Crystal  Space group  Method  Reflectivity at 650 nm [%]
Ag10 Au3 Fe5 Ga2  I4/mmm, tetragonal  ML-r2SCAN  70
Ba3 Cu4 Ga4  P6_3/mmc, hexagonal  ML-r2SCAN  60
Ca4 Pd1 Y1  P4/mmm, tetragonal  ML-r2SCAN  72
Ba1 Rh3 Zr2  P6/mmm, hexagonal  ML-r2SCAN  52
La3 Mg7 Pt4  C2/m, monoclinic  ML-r2SCAN  64
PtCo2O  P4/mmm  ML-r2SCAN  59
C1 Pb1 Zr3  Cmcm, orthorhombic  ML-r2SCAN  48
Ca1 Mg4 Sc1  F-43m, cubic  ML-r2SCAN  61
Dy10 Ni4 Pb6 Ru1 Si1  P1, triclinic  ML-r2SCAN  50
Ga1 Ir1 Mg1 Ni2 V1  I-4m2, tetragonal  ML-r2SCAN  59
Al1 Fe2 Ir3 Lu2  R-3m, rhombohedral  ML-r2SCAN  57
Sb1 Se1 Te1  I4/mmm, tetragonal  ML-r2SCAN  63
Cr4 Ru1  I4/m, tetragonal  ML-r2SCAN  59
Cu2 Mg3 Pd6 Pt4 Si10  P4/mbm, tetragonal  ML-r2SCAN  53
Ga2 Nb4 Sn4 Ti8 V3  P1, triclinic  ML-r2SCAN  55
Ag1 Al3 Mn2  P4/mmm, tetragonal  ML-r2SCAN  58
Ga10 Nd3 Ni1  Pmmm, orthorhombic  ML-r2SCAN  56
Mg1 Nb1 Rh1  Cm, monoclinic  ML-r2SCAN  58
MgCo4Ga8  I4/mmm  ML-r2SCAN  51
In3 Rh2 Sb1  I-4m2, tetragonal  ML-r2SCAN  50
Cr3Ti5N2  Ibam  ML-r2SCAN  53
As2 Ca1 Cr1  R-3m, rhombohedral  ML-r2SCAN  34
Al3 Er2 La1 Si5 V4  Cmmm, orthorhombic  ML-r2SCAN  50
SrInB  P63/mmc  ML-r2SCAN  50
Al7 Au4 Y3  C2/m, monoclinic  ML-r2SCAN  59
Ir4 Pt1 Rh5  P4/mmm, tetragonal  ML-r2SCAN  79
Gd2 Ni2 Zn1  P4/mbm, tetragonal  ML-r2SCAN  59
Ba1 Sc1 Se1 Te1  R3m, rhombohedral  ML-r2SCAN+rVV10  14
Hf2 Rh9 Y1  R-3m, rhombohedral  ML-r2SCAN  68
Ca5 In3  Cmmm, orthorhombic  ML-r2SCAN  64
Ca9 La2 Nb3 Ru10 Ta4  Cmmm, orthorhombic  ML-r2SCAN  51
Pd1 Sc1 W1  P6_3/mmc, hexagonal  ML-r2SCAN  58